Surrogate-model predictions

According to ML-predicted HSE06, a complex of boron in place of one gallium atom and a Cl_Sb substitution in zinc-blende GaSb (remark: shallow levels aren't counted) has a location of ε(+1/0) above the valence band edge of 0.36 eV. According to ML-HSE06, a complex of substitutional Si on the Mo site and the La_Mo substitutional defect at nearest-neighbour separation in bulk 2H-MoS2 (remark: shallow levels aren't counted) has a ε(+1/0) above the valence band maximum of 0.03 eV. According to surrogate HSE06, Fe on Al's site next to Ti on Al's site in α-Al2O3 (remark: shallow levels aren't counted) has a transition level above valence band (0/-1) of 4.55 eV. At the ML-estimated HSE06 level, Y replacing a Zn atom paired with a Zn_i interstitial in wurtzite ZnO (remark: shallow levels aren't counted) shows a transition level above valence band (+3/+2) of 2.2 eV. At the estimated HSE06 level, a complex of the W_Ga substitutional defect and a single Ga vacancy at nearest-neighbour separation in In0.5Ga0.5As, with In and Ga in alternate (001) planes (the real alloy is mostly random) (remark: shallow levels aren't counted) shows a 0/-1 level relative to the VBM of 0.12 eV. At the ML-predicted HSE06 level, a single K interstitial and H at an interstitial site on neighbouring sites in fluorite CeO2 (remark: shallow levels aren't counted) shows a E(+2/+1) − E_VBM of 3.3 eV. According to estimated HSE06, the C_O-Be_i pair in hexagonal La2O3 (remark: shallow levels aren't counted) has a ε(+8/+6) − E_V of 2.15 eV. According to estimated HSE06, the P_O-Ta_Hf complex in o-HfO2 in Pca21 (remark: shallow levels aren't counted) has a ε(-1/-2) above the valence band maximum of 5.12 eV.